amorphous Co53Zr26Cu21 alloy (at.%) by ML-r2SCAN (remark: a learned potential made the glass) => material density 8.1 g/cm^3
amorphous Pb55Cu45 alloy (at.%) by ML-r2SCAN (remark: a learned potential made the glass) => material density 9.4 g/cm^3
a-(Bi2O3)0.55(SiO2)0.233(HfO2)0.217 by ML-r²SCAN+rVV10 (remark: a learned potential made the glass) => material density 7.9 g/cm^3
amorphous Pb38Ni37P25 alloy (at.%) by ML-r2SCAN (remark: a learned potential made the glass) => material density 8.6 g/cm^3
a-(CaO)0.662(Y2O3)0.25(MgO)0.088 by ML-r²SCAN+rVV10 (remark: a learned potential made the glass) => material density 3.9 g/cm^3
a-BiO1.167N0.222 by ML-r²SCAN+rVV10 (remark: a learned potential made the glass) => material density 8.1 g/cm^3
amorphous Ta85Ti15 oxide by ML-r²SCAN+rVV10 (remark: a learned potential made the glass) => material density 7.1 g/cm^3
a-(SnO2)0.62(HfO2)0.33(ZnO)0.05 by ML-r²SCAN+rVV10 (remark: a learned potential made the glass) => material density 7.5 g/cm^3
a-Ge23As60Se17 (at.%) by ML-r²SCAN+rVV10 (remark: a learned potential made the glass) => material density 4.8 g/cm^3
amorphous Se47Al35Zn18 oxide by ML-r²SCAN+rVV10 (remark: a learned potential made the glass) => material density 4.0 g/cm^3
amorphous W58B37Ir5 by ML-r2SCAN (remark: a learned potential made the glass) => material density 16.2 g/cm^3
amorphous Al52In48 oxide by ML-r²SCAN+rVV10 (remark: a learned potential made the glass) => material density 5.1 g/cm^3
amorphous Si35Al26Ge21B18 oxide by ML-r²SCAN+rVV10 (remark: a learned potential made the glass) => material density 2.7 g/cm^3
amorphous Ta60La29Si11 oxide by ML-r²SCAN+rVV10 (remark: a learned potential made the glass) => material density 6.9 g/cm^3
a-(HfO2)0.776(La2O3)0.093(ZnO)0.131 by ML-r²SCAN+rVV10 (remark: a learned potential made the glass) => material density 8.5 g/cm^3
a-Al55B45 (at.%) by ML-r2SCAN (remark: a learned potential made the glass) => material density 3.3 g/cm^3
a-(In2O3)0.6(SnO2)0.24(ZnO)0.16 by ML-r²SCAN+rVV10 (remark: a learned potential made the glass) => material density 6.8 g/cm^3
amorphous Ni33Te67 by ML-r²SCAN+rVV10 (remark: a learned potential made the glass) => material density 6.1 g/cm^3
a-(GeO2)0.503(SiO2)0.38(In2O3)0.073(Nb2O5)0.045 by ML-r²SCAN+rVV10 (remark: a learned potential made the glass) => material density 3.6 g/cm^3
amorphous Se66Ga24Ge6Ti4 oxide by ML-r²SCAN+rVV10 (remark: a learned potential made the glass) => material density 4.2 g/cm^3
amorphous Ni54Zr28Y18 oxynitride with 23% N by ML-r²SCAN+rVV10 (remark: a learned potential made the glass) => material density 5.6 g/cm^3
amorphous Si80Al11La9 oxynitride with 16% N by ML-r²SCAN+rVV10 (remark: a learned potential made the glass) => material density 2.9 g/cm^3
amorphous As20In8Te51Se21 by ML-r²SCAN+rVV10 (remark: a learned potential made the glass) => material density 5.4 g/cm^3
a-Ge6Si19S75 (at.%) by ML-r²SCAN+rVV10 (remark: a learned potential made the glass) => material density 2.1 g/cm^3
amorphous Mo92P8 alloy (at.%) by ML-r2SCAN (remark: a learned potential made the glass) => material density 9.6 g/cm^3
amorphous Si66Zr20B14 oxynitride with 24% N by ML-r²SCAN+rVV10 (remark: a learned potential made the glass) => material density 3.0 g/cm^3
amorphous Co78Ti13Y9 alloy (at.%) by ML-r2SCAN (remark: a learned potential made the glass) => material density 7.6 g/cm^3
amorphous Fe59Mo13Si14B14 alloy (at.%) by ML-r2SCAN (remark: a learned potential made the glass) => material density 7.3 g/cm^3
a-W58Ge8B34 (at.%) by ML-r2SCAN (remark: a learned potential made the glass) => material density 15.3 g/cm^3
amorphous Hf90Al10 oxynitride with 25% N by ML-r²SCAN+rVV10 (remark: a learned potential made the glass) => material density 9.4 g/cm^3
amorphous Co81Fe8Si11 alloy (at.%) by ML-r2SCAN (remark: a learned potential made the glass) => material density 8.3 g/cm^3
a-In18Ge29Sb25Te28 (at.%) by ML-r²SCAN+rVV10 (remark: a learned potential made the glass) => material density 5.9 g/cm^3